Machine-learning estimates, not calculations

When the Li-on-Al substitution immediately neighbouring an extra O atom between lattice sites in wurtzite AlN [P63mc] is calculated with ML-estimated HSE06, the binding energy of the complex formed via Li_Al(0) + O_i(0) → Li_Al–O_i(0) is 1.67 eV.

When a nearest-neighbor pair of a Cu interstitial and N in place of one O atom in polar orthorhombic HfO2 is calculated with estimated HSE06, the binding energy of the pair in charge state +6 is -1.13 eV.

We ran ML-estimated HSE06 on the Zr_Zn-H_i complex in zinc-blende ZnS [F-43m] and found that its binding energy of the complex formed via Zr_Zn(+1) + H_i(-1) → Zr_Zn–H_i(0) is 1.17 eV.

When F at an interstitial site and interstitial Fe on neighbouring sites in bixbyite In2O3 is calculated with surrogate HSE06, the fixed-charge binding energy (q = +1) is 1.06 eV.

When C substituting for Al paired with a Cu atom at an interstitial site in corundum (Al2O3) is calculated with ML-HSE06 (remark: shallow levels aren't counted), the energy of the -3/-4 transition below the conduction band bottom is 0.84 eV.

We ran estimated HSE06 on P on C's site next to Se on C's site in cubic diamond (C) (remark: shallow levels aren't counted) and found that its transition level above valence band (-1/-2) is 5.3 eV.

We ran ML-r2SCAN on Si-site Ru with an adjacent Si vacancy carrying total charge 0 in Si [Fd-3m] (diamond-cubic) and found that its long-range migration barrier is 1.8 eV.

We ran estimated r2SCAN on the 0 state of Si_int in GaP [F-43m] (zinc-blende) and found that its migration barrier is 0.77 eV.

We ran ML-HSE06 on the nearest-neighbour pair of substitutional Hf on the Si site and an interstitial O atom in 4H-SiC [P63mc] (remark: shallow levels aren't counted) and found that its E(0/-2) − E_VBM is 2.46 eV.

When an oxygen atom occupying a gallium site next to a vacant oxygen site in β-Ga2O3 [C2/m] is calculated with ML-HSE06 (remark: shallow levels aren't counted), the transition level above valence band (-1/-2) is 3.92 eV.

We ran estimated HSE06 on Zn at a site normally held by O directly beside one Ni atom in place of a host Zn atom in wurtzite ZnO [P63mc] and found that its binding energy (positive if they attract) (between neutral defects) is 1.11 eV.

When interstitial Li next to interstitial N in Hf0.5Zr0.5O2 in hafnia's polar orthorhombic form, with Hf and Zr in alternate (001) planes is calculated with ML-HSE06, the binding energy of the neutral pair is 3.18 eV.

When the first-neighbour pair formed by C substituting for W and a single Al atom replacing W in 2H-WS2 [P63/mmc] is calculated with ML-estimated HSE06 (remark: shallow levels aren't counted), the transition level below conduction band (-2/-3) is 0.59 eV.

When a single As atom replacing Mo as a nearest neighbour of interstitial N in bulk 2H-MoS2 is calculated with ML-estimated HSE06, the energy lowering upon pairing, As_Mo(-1) + N_i(+1) → As_Mo–N_i(0) is 1.17 eV.

We ran surrogate r2SCAN on Ta on interstitial sites in charge state +3 in ZrO2 [P21/c] (monoclinic) and found that its kinetic barrier to long-range diffusion is 2.44 eV.

We ran surrogate HSE06 on the nearest-neighbour configuration of the Lu_Cu substitutional defect and a single C atom replacing Cu in Cu2O [Pn-3m] (remark: shallow levels aren't counted) and found that its E(+3/+2) − E_VBM is 0.11 eV.